Estimates, from a fitted model

Each compound, then its ML-estimated Poisson's ratio
AlDyNi2 | 0.31
HfC0.8036N0.0164 | 0.20
Mn2VS2 | 0.26
Si2N0.8P1.2O | 0.21
Cs3InI6 | 0.30
Sm4Mg3Fe2 | 0.30
InAsO4 | 0.29
Cu2Ni6O23P3V3 | 0.31
Nd3TaFeSiO10 | 0.31
NdHo2NbO7 | 0.27
ZnHfNi2Sb2 | 0.28
Sr0.98Ba0.02CrO4 | 0.31
NbC0.522N0.348 (Fm-3m) | 0.25